A fitted model's guesses for known or invented materials (not first-principles results):

tetragonal Ni2Zn3Zr5Na10O20 [No. 88], temperature: 300 K by ML-r²SCAN -> thermal diffusivity α (lattice only) 1.0 mm²/s
ZnTeS2 [P-421m], at 300 K by ML-r2SCAN+rVV10 -> thermal diffusivity α (lattice only) 1.9 mm²/s
orthorhombic Zr4Th6Sb10O45 [No. 64], temperature: 300 K by ML-r²SCAN -> thermal diffusivity α (lattice only) 2.5 mm²/s
orthorhombic YBa2AsGe [No. 36], temperature: 300 K by ML-r2SCAN+rVV10 -> thermal diffusivity α (lattice only) 1.1 mm²/s
tetragonal Sb2TeSe4 [No. 87], temperature: 300 K by ML-r2SCAN+rVV10 -> thermal diffusivity α (lattice only) 0.8 mm²/s
tetragonal ZrZnCuAgSe4 [No. 82], temperature: 300 K by ML-r2SCAN+rVV10 -> thermal diffusivity α (lattice only) 0.6 mm²/s
tetragonal BiCa2F [No. 129], temperature: 300 K by ML-r²SCAN -> thermal diffusivity α (lattice only) 1.9 mm²/s
tetragonal V2ThHgO8 [No. 120], temperature: 300 K by ML-r²SCAN -> thermal diffusivity α (lattice only) 0.8 mm²/s
monoclinic CrPb2SbO6 [No. 14], temperature: 300 K by ML-r2SCAN+U -> thermal diffusivity α (lattice only) 0.6 mm²/s
orthorhombic CaH2 [No. 62], temperature: 300 K by ML-r²SCAN -> thermal diffusivity α (lattice only) 8 mm²/s
orthorhombic MgBiO4B [No. 62], temperature: 300 K by ML-r²SCAN -> thermal diffusivity α (lattice only) 1.6 mm²/s
NaCu2ScF8 [P4/mcc], at 300 K by ML-r2SCAN+U -> thermal diffusivity α (lattice only) 0.7 mm²/s
HgO [Imm2], at 300 K by ML-r²SCAN -> thermal diffusivity α (lattice only) 1.8 mm²/s
monoclinic Ca2La2O5 [No. 15], temperature: 300 K by ML-r2SCAN+U -> thermal diffusivity α (lattice only) 1.1 mm²/s
cubic Al2SrAs2 [No. 215], temperature: 300 K by ML-r²SCAN -> thermal diffusivity α (lattice only) 4 mm²/s
hexagonal BeSe [No. 186], temperature: 300 K by ML-r2SCAN+rVV10 -> thermal diffusivity α (lattice only) 46 mm²/s